Surrogate-model predictions

Compound  Space group  System  Theory  Result
wurtzite AlN  -  nearest-neighbor pair of a S_N substitution and arsenic on the nitrogen site  ML-predicted HSE06  binding energy with the Fermi level at the conduction band's bottom 0.08 eV
zinc-blende GaAs  F-43m  As atom occupying a Ga site paired with Be substituting for Ga  ML-estimated HSE06  binding energy (positive if they attract) (As_Ga(+2) + Be_Ga(-1) → As_Ga–Be_Ga(+1)) 0.52 eV